Neural-network predictions for possibly hypothetical materials:

Al (110) (Fm-3m)/Rb2O (110) (Fm-3m), coincidence cell 3 was studied in ML-r²SCAN+rVV10 with HSE06 band edges (remark: this method failed a lab check), where its n-type SBH equals 0.38 eV. Within ML-hybrid DFT (HSE06), FeGa2O2(AsO4) (C2, No. 5) is found to have an estimated bandgap energy of 3.31 eV.